None of the values below was calculated or measured; each is a machine-learned estimate of what the named method would yield. Some random noise has been added.

[ML-estimated DFT-HSE06] The binding energy E_b (isolated defects minus complex) for neutral pair from neutral constituents for the complex formed by a nitrogen interstitial defect and iron on the zirconium site in baddeleyite (ZrO2) is about 2.41 eV.
The predicted E_b for neutral defects (isolated defects minus complex) for a Ni-on-Al substitution complexed with a Ti interstitial defect (Ni_Al–Ti_i) in aluminum arsenide, using ML-estimated DFT-HSE06, is about 1.99 eV.
With the ML-estimated DFT-HSE06 functional, the binding energy (positive if they attract) (between neutral defects) for the (P(S) + Al(i)) complex in zinc-blende ZnS (F-43m, cubic) works out to about 4.2 eV.
ML-estimated DFT-HSE06 puts the binding energy (positive if they attract) (between neutral defects) for O-site Se next to O-site P in ceria (cerium dioxide) (Fm$\bar{3}$m, No. 225) at 1.3 eV.
ML-estimated DFT-HSE06 E_b (neutral pair from neutral constituents, positive means attraction) for an O–Cl defect pair (O(i)–Cl(O)) in monoclinic zirconia (P2_1/c, monoclinic): about 2.8 eV.
With exchange and correlation described by ML-estimated DFT-HSE06, the binding energy (positive if they attract) (between neutral defects) for the Zr–vacancy complex (Zr(i)–Vac(Se)) in SeZn is about 2.03 eV.
Based on ML-estimated DFT-HSE06, the pairing energy for neutral pair from neutral constituents (positive if bound) for a pair made of an As-for-O substitution and a Sb-for-O substitution in θ-alumina is estimated at 0.50 eV.
This section concerns an oxygen vacancy complexed with tungsten substituting for hafnium (VO–WHf) in ordered Hf0.5Zr0.5O2 (Pc, #7, modeled as an ordered alloy), whose binding energy Eb (positive means attraction) for neutral defects in ML-estimated DFT-HSE06 is about 2.3 eV.
For a system consisting of a Cu atom occupying an In lattice site adjacent to a N atom occupying an As lattice site in CuAu-type In0.5Ga0.5As (ordered arrangement of the alloy atoms), the ML-estimated DFT-HSE06 binding energy E_b (positive if bound) for neutral pair from neutral constituents is about -0.4 eV.
Result for the W–Nb complex (W(i)–Nb(i)) in ceria (CeO2) (Fm-3m, No. 225), ML-estimated DFT-HSE06 level, binding energy Eb for neutral defects (isolated defects minus complex): 0.1 eV.
Going by ML-estimated DFT-HSE06, the complex binding energy (positive means attraction) for neutral defects for a pair made of Zr at the Sn position and Cl at the O position in rutile SnO2 (P42/mnm) should be 0.6 eV.
We consider the P$_{Ga}$-Pd$_{Ga}$ complex in gallium antimonide (GaSb), for which the ML-estimated DFT-HSE06 complex binding energy (neutral pair from neutral constituents, > 0 is attractive) is 1.1 eV.
Result for a Sc interstitial defect neighboring C-site Sb in 3C-SiC, ML-estimated DFT-HSE06 level, E<sub>b</sub> (energy released on pairing) for neutral pair from neutral constituents: 0.2 eV.
For reference, the ML-estimated DFT-HSE06 binding energy of the complex (neutral pair from neutral constituents, isolated defects minus complex) for interstitial hafnium paired with interstitial vanadium in α-stannous oxide (P4/nmm, tetragonal) is about -0.5 eV.
The table lists the ML-estimated DFT-HSE06 E$_{bind}$ (isolated defects minus complex) for neutral defects for the Pt$_{i}$–Mn$_{Cu}$ complex in cuprite (Cu$_2$O) as 2.13 eV.
Note that the ML-estimated DFT-HSE06 E_bind (neutral defects, energy cost of separating the pair) for the Al–O complex (Al_Ge–O_i) in rutile GeO2 is 0.7 eV.
In this work, the binding energy of the complex for neutral defects (positive means attraction) for a pair made of the sodium interstitial and the platinum interstitial ($\mathrm{Na_{i}}$–$\mathrm{Pt_{i}}$) in θ-aluminium oxide at the ML-estimated DFT-HSE06 level is 1.90 eV.
